Estimated by a model fitted to DFT

Crystal & Space group & Case & Method & Result \\
\hline
bixbyite In2O3 & Ia-3 & nearest-neighbor pair of a Mg_In substitution and a K_In substitution & ML-estimated HSE06 & energy gain upon K_In(-2) + Mg_In(-1) → K_In–Mg_In(-3) -0.64 eV \\
α-Al2O3 & - & interstitial C next to interstitial H & ML-HSE06 & binding energy of the +3 complex -0.18 eV \\
SiGe, ordered as zinc blende (the real alloy is random) & - & one C atom in an interstitial position with a single F atom replacing Si as its nearest neighbour & estimated HSE06 & neutral binding energy 2.82 eV \\
tetragonal SrTiO3 & - & Sr at a Ti site paired with interstitial Ni & ML-estimated HSE06 & binding energy associated with Sr_Ti(0) + Ni_i(+2) → Sr_Ti–Ni_i(+2) 0.24 eV \\
4H-SiC & - & hydrogen atom at an interstitial site beside an yttrium atom occupying a carbon site & surrogate HSE06 & binding energy (Fermi level at mid-gap) 1.85 eV \\
beta-Ga2O3 & C2/m & nearest-neighbor pair of a Mn_i interstitial and Fe in place of one Ga atom & estimated HSE06 & binding energy with the Fermi level at the conduction band's bottom 0.41 eV \\
zinc-blende ZnTe & - & interstitial C adjacent to substitutional Nb on the Zn site & ML-HSE06 & charge-conserving binding energy for Nb_Zn(0) + C_i(-1) → Nb_Zn–C_i(-1) 1.22 eV \\
zircon, ZrSiO4 & - & substitutional Sn on the Si site directly beside substitutional N on the O site & ML-HSE06 & binding energy, neutral complex from neutral partners 0.28 eV \\
cubic InP & F-43m & Cr interstitial next to an extra, interstitial H atom & ML-estimated HSE06 & energy lowering upon pairing, Cr_i(+2) + H_i(+1) → Cr_i–H_i(+3) -0.42 eV \\
2H-MoS2 & P63/mmc & complex of a single Ca atom replacing Mo and Sn occupying one Mo site at nearest-neighbour separation & ML-predicted HSE06 & binding energy, neutral complex from neutral partners 0.78 eV \\
zinc-blende GaAs & F-43m & F substituting for As in the first coordination shell of substitutional Mg on the Ga site & estimated HSE06 & energy lowering upon pairing, F_As(0) + Mg_Ga(-1) → F_As–Mg_Ga(-1) 1.15 eV \\
hafnon, HfSiO4 & - & Sc_Hf substitutional defect in the first coordination shell of one Cu atom in place of a host Hf atom & ML-estimated HSE06 & binding energy, neutral complex from neutral partners 0.62 eV \\